Approximate values: calculated results with some random noise added.

For the electron barrier from the lower sheet into the upper for WSi2N4 on Sb2Te2Se, the approximate r²SCAN+rVV10 with HSE06 band edges value is 1.7 eV.
With the approximate r²SCAN+rVV10 with HSE06 band edges functional, the electron barrier from the lower sheet into the upper for the 2D heterostructure Sb2Te2Se/InSe works out to -0.38 eV.
For the 2D heterostructure WTe2/Mo0.25W0.75Se2, we find the approximate r²SCAN+rVV10 with HSE06 band edges electron barrier from the lower sheet into the upper to be 0.1 eV.
We report the approximate r²SCAN+rVV10 with HSE06 band edges electron barrier from the lower sheet into the upper for the 2D heterostructure LaOCl/antimonene as 0.90 eV.
In approximate r²SCAN+rVV10 with HSE06 band edges, the electron barrier from the lower sheet into the upper associated with MoSeS on Mo0.75W0.25S2 is -0.6 eV.
Modelling the 2D heterostructure GaSe/GeBi2Te4 with approximate r²SCAN+rVV10 with HSE06 band edges, one finds that the electron barrier from the lower sheet into the upper is about 0.92 eV.
For SnS on CdI2, we find the approximate r²SCAN+rVV10 with HSE06 band edges electron barrier from the lower sheet into the upper to be 0.56 eV.
Applied to the 2D heterostructure InOCl/BN, approximate r²SCAN+rVV10 with HSE06 band edges gives the electron barrier from the lower sheet into the upper as about -3.4 eV.
If you need the electron barrier from the lower sheet into the upper for the 2D heterostructure MoSeTe/WTeSe, approximate r²SCAN+rVV10 with HSE06 band edges gives about 0.2 eV.
Note on the 2D heterostructure LaOBr/PtSe2: electron barrier from the lower sheet into the upper with approximate r²SCAN+rVV10 with HSE06 band edges is about 1.79 eV.
We report the approximate r²SCAN+rVV10 with HSE06 band edges electron barrier from the lower sheet into the upper for the 2D heterostructure Mo0.75W0.25S2/PtSe2 as 0.04 eV.
For the 2D heterostructure SnS2/SbI3, the electron barrier from the lower sheet into the upper at the approximate r²SCAN+rVV10 with HSE06 band edges level of theory is -0.9 eV.
Approximate r²SCAN+rVV10 with HSE06 band edges predicts the electron barrier from the lower sheet into the upper for BiOBr on MgAl2Se4 to be -1.42 eV.
With exchange and correlation described by approximate r²SCAN+rVV10 with HSE06 band edges, the electron barrier from the lower sheet into the upper for SnSe2 on MoSeTe (remark: unreliable, as it has next to no gap) is -1.11 eV.
Evaluating the electron barrier from the lower sheet into the upper for WSeS on HfSe2 with approximate r²SCAN+rVV10 with HSE06 band edges gives about 0.67 eV.
With approximate r²SCAN+rVV10 with HSE06 band edges, the electron barrier from the lower sheet into the upper for the 2D heterostructure In2Se3-tet/GaS is about -0.6 eV.
